Rough figures, taken from calculations and perturbed at random.

In the case of FeGe in contact with AlGaAs2(001) (remark: this method failed a lab check: a barrier's change between two contacts on one III–V crystal; this method failed a lab check: a barrier's change between two nitrides or other such compounds on Si or Ge), the φ_Bp from approximate r²SCAN with HSE06 band edges is about 0.76 eV.
Within the approximate r²SCAN+rVV10 with HSE06 band edges approximation, the φ_Bp for single-layer MoSi2N4 supported on Ru(10-11) (remark: this method failed a lab check: a barrier's change between two contacts, against spectra) takes the value about 2.57 eV.
Method: approximate r²SCAN with hybrid band edges; property: valence band offset (VBO, barrier for holes); structure: amorphous Tb2O3 on GaN (remark: a learned potential made the glass; 4f levels left out); value: 1.3 eV.
The φ_Bp obtained with approximate r²SCAN+rVV10 with HSE06 band edges for Nb3Au(100) on top of Y3TaO7(010) (remark: this method failed a lab check: a barrier's change between two metals on one substrate) is 3.62 eV.
The approximate r²SCAN with HSE06 band edges φ_Bp for VPd3 in contact with AlN(0001) (remark: this method failed its lab check) is 3.20 eV.
Estimated valence band offset (VBO, barrier for holes) for the ScTaO4/Si interface (remark: a learned potential made the glass; this method failed its lab check) (approximate r²SCAN with hybrid band edges): about 3.7 eV.
For P63/mmc Tc(0001) on Pnma SnSe(100) (remark: this method failed a lab check: a barrier's change between two metals on one substrate), the φ_Bp expected from approximate r²SCAN+rVV10 with HSE06 band edges is 0.2 eV.
